Predictions of a model fitted to DFT for materials that may not exist (not simulated directly):

[ML-DFT (r2SCAN)] BiTa–HfO2 interface (remark: a learned potential made the glass): W_sep (unrelaxed) = 0.3 J m-2
[ML-DFT (r2SCAN)] LaMn–HfO2 interface (remark: a learned potential made the glass): W_sep (unrelaxed) = 2.9 J m-2
[ML-DFT (r2SCAN)] PtIr on amorphous ZrO2 (remark: a learned potential made the glass): W_sep (unrelaxed) = 1.6 J m-2
[ML-DFT (r2SCAN)] largely disordered Hf3Cd–SiO2 interface (remark: a learned potential made the glass): W_sep (unrelaxed) = 2.7 J m-2
[ML-DFT (r2SCAN)] V3Ta–HfSiO4 interface (remark: a learned potential made the glass): W_sep (unrelaxed) = 2.4 J m-2
[ML-DFT (r2SCAN)] largely disordered Tl3Ni–SiO2 interface (remark: a learned potential made the glass): W_sep (unrelaxed) = 0.2 J m-2
[ML-DFT (r2SCAN)] crystalline Mo3NiC4 on amorphous HfO2 with 4.5 O/nm² between them (remark: a learned potential made the glass): W_sep (unrelaxed) = 2.9 J m-2
[ML-DFT (r2SCAN)] Ti3Ru–SiO2 interface (remark: a learned potential made the glass): W_sep (unrelaxed) = 3.0 J m-2
[ML-DFT (r2SCAN)] BaGa–HfO2 interface (remark: a learned potential made the glass): W_sep (unrelaxed) = 2.1 J m-2
[ML-DFT (r2SCAN)] largely disordered CaTi–HfO2 interface (remark: a learned potential made the glass): W_sep (unrelaxed) = 3.8 J m-2
[ML-DFT (r2SCAN)] crystalline Zr3TaC4–ZrO2 interface (remark: a learned potential made the glass): W_sep (unrelaxed) = 2.0 J m-2
[ML-DFT (r2SCAN)] crystalline Zr–ZrO2 interface (remark: a learned potential made the glass): W_sep (unrelaxed) = 4.4 J m-2
[ML-DFT (r2SCAN)] Tc3Au on amorphous SiO2 (remark: a learned potential made the glass): W_sep (unrelaxed) = 0.4 J m-2
[ML-DFT (r2SCAN)] Mo3Sr–Al2O3 interface, with 7 interfacial O atoms per nm² (remark: a learned potential made the glass): W_sep (unrelaxed) = 2.2 J m-2
[ML-DFT (r2SCAN)] crystalline Cd–ZrO2 interface, with 7 interfacial O atoms per nm² (remark: a learned potential made the glass): W_sep (unrelaxed) = 3.3 J m-2
[ML-DFT (r2SCAN)] Sr3Fe–HfO2 interface (remark: a learned potential made the glass): W_sep (unrelaxed) = 2.6 J m-2
[ML-DFT (r2SCAN)] largely disordered NiSc–Al2O3 interface, with 7 interfacial O atoms per nm² (remark: a learned potential made the glass): W_sep (unrelaxed) = 3.2 J m-2
[ML-DFT (r2SCAN)] largely disordered CTi–ZrO2 interface, with 7 interfacial O atoms per nm² (remark: a learned potential made the glass): W_sep (unrelaxed) = 3.9 J m-2
[ML-DFT (r2SCAN)] CaY–SiO2 interface (remark: a learned potential made the glass): W_sep (unrelaxed) = 3.3 J m-2
[ML-DFT (r2SCAN)] Rh3Nb–ZrO2 interface (remark: a learned potential made the glass): W_sep (unrelaxed) = 2.3 J m-2
[ML-DFT (r2SCAN)] Sb3Pd–HfSiO4 interface, with 4.5 interfacial O atoms per nm² (remark: a learned potential made the glass): W_sep (unrelaxed) = 1.3 J m-2
[ML-DFT (r2SCAN)] Zr–ZrO2 interface (remark: a learned potential made the glass): W_sep (unrelaxed) = 4.2 J m-2
[ML-DFT (r2SCAN)] Ru3La–Al2O3 interface (remark: a learned potential made the glass): W_sep (unrelaxed) = 2.0 J m-2
[ML-DFT (r2SCAN)] Pt3Hf on amorphous Al2O3 (remark: a learned potential made the glass): W_sep (unrelaxed) = 1.7 J m-2
[ML-DFT (r2SCAN)] crystalline Rh3Y on amorphous HfO2 with 4.5 O/nm² between them (remark: a learned potential made the glass): W_sep (unrelaxed) = 3.7 J m-2
[ML-DFT (r2SCAN)] crystalline Mo3Au–ZrO2 interface (remark: a learned potential made the glass): W_sep (unrelaxed) = 2.5 J m-2
[ML-DFT (r2SCAN)] largely disordered BeZn–HfO2 interface, with 2 interfacial O atoms per nm² (remark: a learned potential made the glass): W_sep (unrelaxed) = 3.5 J m-2
[ML-DFT (r2SCAN)] Ba3Au on amorphous SiO2 (remark: a learned potential made the glass): W_sep (unrelaxed) = 2.6 J m-2
[ML-DFT (r2SCAN)] crystalline W3Al–ZrO2 interface, with 7 interfacial O atoms per nm² (remark: a learned potential made the glass): W_sep (unrelaxed) = 3.0 J m-2
[ML-DFT (r2SCAN)] crystalline ZnMg on amorphous ZrO2 with 4.5 O/nm² between them (remark: a learned potential made the glass): W_sep (unrelaxed) = 3.7 J m-2
[ML-DFT (r2SCAN)] Sb3Be on amorphous SiO2 (remark: a learned potential made the glass): W_sep (unrelaxed) = 0.3 J m-2
[ML-DFT (r2SCAN)] CoCr–Al2O3 interface (remark: a learned potential made the glass): W_sep (unrelaxed) = 2.0 J m-2